# Approximate values from a learned model for real and hypothetical materials (not calculations)

When non-crystalline Si0.93Zr0.07O0.71N0.86 is calculated with ML-r2SCAN+rVV10 (remark: a learned potential made the glass), the ΔE_form is -1.86 eV per atom.
When non-crystalline Sn29As8Se63 (at.%) is calculated with ML-r2SCAN with HSE06's shift (remark: a learned potential made the glass; this method failed a lab check), the estimated Tauc bandgap Eg is 1.04 eV.
When Ga2Sr2Ge2O (P63/mmc) is calculated with ML-r2SCAN+rVV10 (remark: without LO-TO splitting), the highest Γ-point phonon frequency is 576 1/cm.
When Pd12Cu7CoMn (P3m1) is calculated with ML-DFT (r2SCAN), the direction-averaged coefficient of linear thermal expansion (CLTE) at 300 K is 13.0 ppm/K.
When ZrCr2/AlGaSb2 (110) is calculated with ML-DFT (r2SCAN), the γ_int is 0.29 J m-2.
When a thallium vacancy in Sn6Tl2O13 (P-3m1) (growth conditions giving the lowest defect formation energy) is calculated with ML-r2SCAN with HSE06 band edges (remark: further charges may be stable), the defect formation enthalpy with the Fermi energy at midgap is 1.10 eV.
We ran ML-DFT (r2SCAN) on TlAlSeS2 (Cc) and found that its bulk modulus is 22.6 GPa.
We ran ML-DFT (r2SCAN) on HfO2 with a Sr3W metal gate (remark: a learned potential made the glass; this method failed a lab check) and found that its effective metal work function is 3.25 eV.
We ran ML-r2SCAN+rVV10 on tetragonal Sn (100)/tetragonal CaO2 (110) (remark: this method failed a lab check) and found that its ideal work of separation (W_sep) is 1.12 J m-2.
When the (010) surface of Ca2Co3Si (Cmmm) is calculated with ML-DFT (r2SCAN), the DFT-r2SCAN H2O adsorption energy is -0.79 eV.
We ran ML-hybrid DFT (HSE06) on CuLu3F6 (P-1) and found that its static dielectric constant ε0 is 9.8.
When Zn3CoAlO6 (R3m) is calculated with ML-DFT (r2SCAN), the average LTC at 300 K excluding isotope scattering, from r2SCAN Boltzmann transport calculations is 36 W/(m·K).